formula, space group, system, theory, remark, result
As0.23P0.46Se0.31 glass, -, -, ML-r²SCAN+rVV10, a learned potential made the glass, formation energy 0.08 eV/atom
cubic ZnCd3Se4, #215, selenium-on-zinc antisite defect, ML-DD-RSH-CAM, further charges may be stable, transition level above valence band (0/-1) 1.95 eV
Mg2Co5B4, Fmmm, (010) surface, ML-DFT-r2SCAN, -, surface energy 1.91 J/m2
orthorhombic Sn2Cr3Mg3Y8, #25, -, ML-DFT-r2SCAN, -, plasma frequency 1.80 eV
fergusonite NbGdO4, -, "oxygen vacancy migration, ion charge: -2, path: the easiest", ML-r²SCAN on a learned potential's paths, -, migration barrier 0.59 eV
triclinic CoSb4Ir3S12, #2, -, ML-optB86b-vdW, -, estimated band gap 0.20 eV
rhombohedral ZrBaC2O6, #148, iodine incorporated on the oxygen sublattice, ML-r²SCAN with HSE06 band edges, further charges may be stable, transition level above valence band (+1/0) 3.34 eV
tetragonal Fe5B2P(1 1 2) surface, #140, -, ML-DFT-r2SCAN, -, surface energy 2.16 J/m2
triclinic CdNaGeAs2, #2, -, ML-DFT-r2SCAN, -, estimated band gap 0.88 eV
Sc2SBr2, P3m1, -, ML-DFT-r2SCAN, -, phonon-limited resistivity at 300 K 88 μΩ cm
"ZnCl2(010)/TlAgTe(100) stack, lattice match 2", -, -, ML-r²SCAN+rVV10 with HSE06 band edges, -, valence offset (film less substrate) -3.37 eV
"BaO(100)/MgS(100) stack, lattice match 2", -, -, ML-r²SCAN+rVV10 with HSE06 band edges, -, valence offset (film less substrate) -0.63 eV
A15 W, -, dilute Pt dopant, ML-DFT-r2SCAN, -, heat of solution from its element -0.06 eV
"zirconium lanthanum hafnium silicon oxynitride glass (La/(Zr+La+Hf+Si) = 0.21, Hf/(Zr+La+Hf+Si) = 0.21, Si/(Zr+La+Hf+Si) = 0.18, N/(N+O) = 0.5)", -, -, ML-r²SCAN+rVV10, a learned potential made the glass, density 6.28 g/cm³
"a-SiO2/a-HfO2 interface with La–Lu oxide interlayer (cation ratio 50:50, total cation dose 3.6×10¹⁴ cm⁻²)", -, -, ML-DFT-r2SCAN, a learned potential made the glass; this method failed a lab check; the HfO2 is largely crystalline, threshold shift -0.449 V
Si0.75Na0.18B0.07O1.695 glass, -, -, ML-r²SCAN with HSE06's shift, a learned potential made the glass; this method failed a lab check, estimated Tauc gap 6.82 eV
orthorhombic Cu2CaB2(1 1 1) surface, #70, -, an ML model of the study of adsorption in HSE06 (starting from r²SCAN's structures), -, adsorption energy of S by HSE06 -2.43 eV
cubic Zn2Sr6N, #225, -, ML-DFT-r2SCAN, -, energy of formation -0.28 eV/atom
"InAlN (12.5% In)/AlGaN (75% Al) interface, strained to Al0.1875Ga0.8125N (0001)", -, -, ML-HSE06 + spin-orbit coupling, this method failed a lab check, electron barrier from the first layer into the second 0.31 eV
trigonal RuTcCsFrCl28, #164, -, ML-r²SCAN+rVV10, -, estimated band gap 0.75 eV
monoclinic AlAgSeS(1 1 0) surface, #9, -, ML-r²SCAN+rVV10, -, surface energy 0.61 J/m2
orthorhombic Fe25Al3Si4, #65, -, ML-DFT-r2SCAN, -, shear modulus 71 GPa
Ni5Ge3(100)/ScAlN2(010) [wurtzite (10-10)] interface, -, -, ML-r²SCAN+rVV10 with HSE06 band edges, this method failed a lab check, electron barrier 2.33 eV
cubic Ga4As3P, #215, "phosphorus-on-arsenic antisite defect, at the chemical potential limit most favorable to the defect", ML-r²SCAN+rVV10 with HSE06 band edges, further charges may be stable, formation energy with Fermi level in mid gap 0.01 eV